Surrogate-model predictions (not simulated directly).

Ag3Ba2B6O12F in P63/m was studied in ML-DFT-r2SCAN, where its c-axis hole effective mass equals 7 m_0.
Within ML-r2SCAN+rVV10, CH3SrO7Se in P43 is found to have a c-axis hole effective mass of 10 m_0.
Li2HgHfF8 in I-4 was studied in ML-DFT-r2SCAN, where its c-axis hole effective mass equals 21 m_0.
Within ML-r2SCAN+rVV10, K2YGaBr6 in R3 is found to have a c-axis hole effective mass of 2.1 m_0.
RbGaGe in P63/mmc was studied in ML-DFT-r2SCAN, where its c-axis hole effective mass equals 2.8 m_0.
Within ML-DFT-r2SCAN, BaZr(AsO4)2 in P-3 is found to have a c-axis hole effective mass of 5 m_0.
Within ML-DFT-r2SCAN, VOF3 in P212121 is found to have a c-axis hole effective mass of 12 m_0.
Li4Ag7Bi4IBr3Cl21 in P-1 was studied in ML-r2SCAN+rVV10, where its c-axis hole effective mass equals 4 m_0.
Within ML-r2SCAN+rVV10, Rb2NiSe2 in Immm is found to have a c-axis hole effective mass of 15 m_0.
CaScAgSe3 in Cmcm was studied in ML-r2SCAN+rVV10, where its c-axis hole effective mass equals 0.6 m_0.
C2H6AuO2PV2 in Cc was studied in ML-r2SCAN+rVV10, where its c-axis hole effective mass equals 2.9 m_0.
Within ML-DFT-r2SCAN, NH4SrPO4 in Pna21 is found to have a c-axis hole effective mass of 8 m_0.
Ag2ScRuO5 in P-1 was studied in ML-DFT-r2SCAN, where its c-axis hole effective mass equals 4 m_0.
Within ML-r2SCAN+rVV10, tristrontium dibismuthide in I-42d is found to have a c-axis hole effective mass of 0.4 m_0.
Cs8Cd8Sn3GeTe4Se12 in C2/m was studied in ML-r2SCAN+rVV10, where its c-axis hole effective mass equals 2.1 m_0.
BaHfWO6 in P-1 was studied in ML-DFT-r2SCAN, where its c-axis hole effective mass equals 4 m_0.